Predictions of a model fitted to DFT for possibly hypothetical materials (not simulated directly).

[ML-r²SCAN] Sc5Zr4S in Pmmm, no. 47, (010) face: work function = 3.37 eV
[ML-r²SCAN] Ta11Ti2Al4CrIr in P4/mmm, no. 123, (001) face: work function = 4.00 eV